Values estimated by a neural network for possibly hypothetical materials:

[ML-r2SCAN+rVV10] IrP2O5 (space group C2/c), (31-1) surface: surface energy per unit area = 0.41 J/m^2
[ML-DFT (r2SCAN)] crystalline Ni3Al on amorphous ZrO2 (remark: a learned potential made the glass): W_sep (unrelaxed) = 1.83 J/m^2
[ML-r2SCAN+rVV10 with HSE06 band edges] Fm-3m NiSi2(111)/Fd-3m La2Zr2O7(110) Schottky contact (remark: this method failed a lab check): barrier height ΦBn = 1.61 eV
[ML-r2SCAN+rVV10] Al0.37Ba0.31B0.22Si0.1O1.4 glass (remark: a learned potential made the glass): energy of formation = -3.11 eV per atom